Throughout this document, values are a machine-learned model's estimates of what the named functional would produce, not calculations or measurements. Some random noise has been added.

ML-estimated r2SCAN puts the interfacial segregation energy (energy at the preferred interface site, taking the semiconductor interior as zero) for one Sn atom in place of a host Si atom at the junction of TiSb (relaxed from COD 1531830) and Si(001) (remark: an idealized interface) at -0.5 eV.
The ML-estimated r2SCAN result for the relaxed work of separation (cost per unit area of detaching the film, with the impurity on the more favourable face) of Ti-ended TiB2(0001) (aluminium diboride structure) coated with NiAl(110), with Al at a coverage of 0.44 ML at the boundary (remark: not checked against measurements) is 2.47 J/m2.
Next is substitutional Sn on the Ga site and one La atom in place of a host Ga atom side by side in Ga2O3 (remark: all defects neutral), where ML-estimated HSE06 puts the binding energy at 0.6 eV.
For the Sb(0001)/tugarinovite-type MoO2(010) junction incorporating B at a dose of 1.9e14 cm^-2 (remark: this method has passed no lab check, and failed one on pairs that react), the interfacial work of separation (both surfaces relaxed, impurity retained by the one that binds it more strongly) at the ML-estimated r2SCAN+rVV10 level of theory is about 0.4 J/m2.
Property: pair binding energy (neutral charge states, negative if unbound); system: O at a site normally held by As and a single vanadium atom replacing Ga on neighbouring sites in In0.5Ga0.5As, with In and Ga in alternate (001) planes (the real alloy is mostly random); ML-estimated HSE06 value: 0.8 eV.
The ML-estimated r2SCAN+rVV10 result for the relaxed separation energy per unit area of the interface between W(110) and TaN-ended ε-Fe2N-type Ta2N(10-11) containing Zr at 4.2 atoms per nm² (remark: this method has passed no lab check, and failed one on pairs that react) is 3.7 J/m2.
Based on ML-estimated r2SCAN, the segregation energy (negative when the best interface site is more stable than a site inside the semiconductor) for P on a host lattice site sitting between the Hf2Pd film and the Si(001) surface (remark: an idealized interface) is estimated at -0.7 eV.
With ML-estimated r2SCAN, the relaxed separation work (lower of the values for leaving the impurity on the film or on the substrate) for the Cu(111)/Si-ended W5Si3(110) (W5Si3 structure) interface after the addition of 13.4 atoms of S per square nanometre (remark: not checked against measurements) is 1.31 J/m².
